Machine-learning estimates, not calculations

At the ML-predicted HSE level, interstitial Fe next to interstitial Ga in wurtzite GaN (space group P63mc) shows an E_bind (neutral pair from neutral constituents, positive if bound) of 0.96 eV. According to estimated HSE, C on S's site next to Ga on S's site in 2H-WS2 (space group P63/mmc) has an E_bind (C_S[0] + Ga_S[+] → (C_S–Ga_S)[+], positive if bound) of 1.26 eV. According to ML-predicted HSE, a Cu–Lu defect pair (Cu_Y–Lu_Y) in bixbyite Y2O3 has an E_bind (neutral pair from neutral constituents, positive if bound) of 0.25 eV. According to surrogate HSE, F on O's site next to interstitial Cu in Si2N2O (space group Cmc21) has an E_bind (neutral pair from neutral constituents, positive if bound) of 3.8 eV. At the estimated HSE level, a N–P defect pair (N_O–P_O) in periclase (MgO) shows an E_bind (neutral pair from neutral constituents, positive if bound) of 1.45 eV. According to surrogate HSE, an Ag–S defect pair (Ag_Si–S_C) in 4H-SiC has an E_bind (Ag_Si[0] + S_C[2+] → (Ag_Si–S_C)[2+], positive if bound) of 0.89 eV. At the estimated HSE level, Zn on La's site next to interstitial Mn in hexagonal La2O3 (space group P-3m1) shows an E_bind (Zn_La[2-] + Mn_i[-] → (Zn_La–Mn_i)[3-], positive if bound) of 0.91 eV. At the estimated HSE level, a La–Sn defect pair (La_Si–Sn_Zr) in ZrSiO4 (space group I41/amd, #141) shows an E_bind (La_Si[-] + Sn_Zr[0] → (La_Si–Sn_Zr)[-], positive if bound) of 0.4 eV. At the surrogate HSE level, a F–Ga defect pair (F_S–Ga_Mo) in 2H-MoS2 shows an E_bind (F_S[+] + Ga_Mo[-] → (F_S–Ga_Mo)[0], positive if bound) of 1.2 eV. At the ML-estimated HSE level, a Ge–Si defect pair (Ge_Zn–Si_Zn) in wurtzite ZnO (space group P63mc, #186) shows an E_bind (Fermi energy at the valence band edge, positive if bound) of -1.81 eV. According to surrogate HSE, an In–vacancy defect pair (In_Hf–V_Hf) in zircon-type HfSiO4 has an E_bind (In_Hf[-] + V_Hf[2-] → (In_Hf–V_Hf)[3-], positive if bound) of -0.46 eV. According to ML-predicted HSE, a Zn–F defect pair (Zn_Al–F_i) in α-Al2O3 (space group R-3c, #167) has an E_bind (Zn_Al[+] + F_i[+] → (Zn_Al–F_i)[2+], positive if bound) of 0.09 eV. At the surrogate HSE level, a C–F defect pair (C_Hf–F_O) in ordered Hf0.5Zr0.5O2 (space group Pc, #7) (ordered alloy structure) shows an E_bind (C_Hf[4-] + F_O[+] → (C_Hf–F_O)[3-], positive if bound) of 1.53 eV. At the ML-estimated HSE level, a Mg–Si defect pair (Mg_Zn–Si_O) in InGaZnO4 (space group P2/m, #10) (ordered alloy structure) shows an E_bind (Mg_Zn[0] + Si_O[6+] → (Mg_Zn–Si_O)[6+], positive if bound) of 0.05 eV. According to ML-HSE, a Na–Ti defect pair (Na_Zn–Ti_Zn) in cubic ZnS has an E_bind (Fermi energy at the conduction band edge, positive if bound) of 0.06 eV. At the ML-estimated HSE level, a P–Cu defect pair (P_Hf–Cu_i) in monoclinic HfO2 (space group P21/c, #14) shows an E_bind (P_Hf[-] + Cu_i[-] → (P_Hf–Cu_i)[2-], positive if bound) of 2.1 eV.